Neural-network predictions for materials that may not exist:

With ML-r2SCAN shifted to the HSE06 gap, we obtain for the cesium lithium hafnium sulfide CsLiHfS3 (Cmcm) an energy at which direct absorption first reaches 1 per micrometre of 2.7 eV.
Calculations on the silver copper tantalum selenide AgCu2TaSe4 (P-42m) with ML-r2SCAN+rVV10 shifted to the HSE06 gap yield an energy at which direct absorption first reaches 1 per micrometre of 3.0 eV.
With ML-r2SCAN+rVV10 shifted to the HSE06 gap, we obtain for C18H28Cl4Ag4O10P2Zn (P-1) an energy at which direct absorption first reaches 1 per micrometre of 4.5 eV.
Calculations on ZnS10N2H8Br2 (Cmmm) with ML-r2SCAN+rVV10 shifted to the HSE06 gap yield an energy at which direct absorption first reaches 1 per micrometre of 3.4 eV.
With ML-r2SCAN+rVV10 shifted to the HSE06 gap, we obtain for Ca3Se2S (I4/mmm) an energy at which direct absorption first reaches 1 per micrometre of 3.9 eV.
Calculations on Sn2(PO4)F (P1) with ML-r2SCAN+rVV10 shifted to the HSE06 gap yield an energy at which direct absorption first reaches 1 per micrometre of 4.0 eV.
With ML-r2SCAN shifted to the HSE06 gap, we obtain for Sr2FLaN4 (P-1) an energy at which direct absorption first reaches 1 per micrometre of 1.6 eV.
Calculations on K2SnSeS2 (P31m) with ML-r2SCAN+rVV10 shifted to the HSE06 gap yield an energy at which direct absorption first reaches 1 per micrometre of 2.8 eV.
Calculations on BaSc2Sn2S8 (Cc) with ML-r2SCAN shifted to the HSE06 gap yield an energy at which direct absorption first reaches 1 per micrometre of 2.7 eV.
With ML-r2SCAN+rVV10 shifted to the HSE06 gap, we obtain for C22H28N2FeO10 (P-1) an energy at which direct absorption first reaches 1 per micrometre of 2.4 eV.
With ML-r2SCAN+U shifted to the HSE06 gap, we obtain for Ba2CuSnAl2F14 (C2/c) an energy at which direct absorption first reaches 1 per micrometre of 4.3 eV.
Calculations on C7H3FIN (P-1) with ML-r2SCAN+rVV10 shifted to the HSE06 gap yield an energy at which direct absorption first reaches 1 per micrometre of 3.4 eV.
With ML-r2SCAN shifted to the HSE06 gap, we obtain for the sodium thorium neptunium sulfide Na4ThNp3S8 (R-3m) an energy at which direct absorption first reaches 1 per micrometre of 0.9 eV.
With ML-r2SCAN+rVV10 shifted to the HSE06 gap, we obtain for NaNb2AsS10 (C2/c) an energy at which direct absorption first reaches 1 per micrometre of 2.4 eV.
With ML-r2SCAN+U+rVV10 shifted to the HSE06 gap, we obtain for the silver chromium bromide AgCrBr4 (P2/m) an energy at which direct absorption first reaches 1 per micrometre of 1.9 eV.
Calculations on SrLaMgNbO6 (F-43m) with ML-r2SCAN shifted to the HSE06 gap yield an energy at which direct absorption first reaches 1 per micrometre of 5.0 eV.
Calculations on Cs2PoI2Br4 (I4/mmm) with ML-r2SCAN+rVV10 shifted to the HSE06 gap yield an energy at which direct absorption first reaches 1 per micrometre of 2.9 eV.
Calculations on RbCrWO6(NO3) (P2_1/c) with ML-r2SCAN shifted to the HSE06 gap yield an energy at which direct absorption first reaches 1 per micrometre of 4.0 eV.
With ML-r2SCAN shifted to the HSE06 gap, we obtain for the barium yttrium indium oxide Ba6Y2In4O15 (P2/c) an energy at which direct absorption first reaches 1 per micrometre of 4.0 eV.
Calculations on Ag3Ac(AsO4)2 (P-3m1) with ML-r2SCAN shifted to the HSE06 gap yield an energy at which direct absorption first reaches 1 per micrometre of 3.8 eV.
With ML-r2SCAN shifted to the HSE06 gap, we obtain for the lanthanum niobium vanadium oxide La2NbVO8 (P2/c) an energy at which direct absorption first reaches 1 per micrometre of 4.7 eV.
With ML-r2SCAN shifted to the HSE06 gap, we obtain for spinel CuInSnS4 (Imma) an energy at which direct absorption first reaches 1 per micrometre of 1.5 eV.
Calculations on RaFe2Po4 (I422) with ML-r2SCAN+rVV10 shifted to the HSE06 gap yield an energy at which direct absorption first reaches 1 per micrometre of 1.3 eV.
Calculations on K11Sc3AuI5Br18 (Cc) with ML-r2SCAN+rVV10 shifted to the HSE06 gap yield an energy at which direct absorption first reaches 1 per micrometre of 1.6 eV.
Calculations on BaTa2Al2RhF16 (Imma) with ML-r2SCAN shifted to the HSE06 gap yield an energy at which direct absorption first reaches 1 per micrometre of 1.7 eV.
With ML-r2SCAN shifted to the HSE06 gap, we obtain for SrY2HfZn3B2O12 (R3) an energy at which direct absorption first reaches 1 per micrometre of 5.6 eV.
Calculations on the scandium gallium bismuth sulfide ScGa3Bi2S9 (P1) with ML-r2SCAN+rVV10 shifted to the HSE06 gap yield an energy at which direct absorption first reaches 1 per micrometre of 3.0 eV.
Calculations on C8H22CeCl3Ga3 (P-1) with ML-r2SCAN+rVV10 shifted to the HSE06 gap yield an energy at which direct absorption first reaches 1 per micrometre of 3.3 eV.
Calculations on RbNa2ScCl6 (R3) with ML-r2SCAN shifted to the HSE06 gap+SOC yield an energy at which direct absorption first reaches 1 per micrometre of 5.5 eV.
Calculations on Fr4Cs6Se5O5F20 (P2/m) with ML-r2SCAN shifted to the HSE06 gap yield an energy at which direct absorption first reaches 1 per micrometre of 5.9 eV.
Calculations on NaAgCeI6 (P-31c) with ML-r2SCAN+rVV10 shifted to the HSE06 gap yield an energy at which direct absorption first reaches 1 per micrometre of 1.6 eV.
With ML-r2SCAN+U+rVV10 shifted to the HSE06 gap, we obtain for Rb2Li2InCl6F (F-43m) an energy at which direct absorption first reaches 1 per micrometre of 5.3 eV.